1. thallium indium iron sulfide (Tl₂InFe₉S₁₈) (P2₁/c): ML-DFT-r2SCAN high-frequency relative permittivity 10
2. Ruddlesden–Popper Ba₃Zr₂O₇: ML-r²SCAN+rVV10 me* 0.6 m_0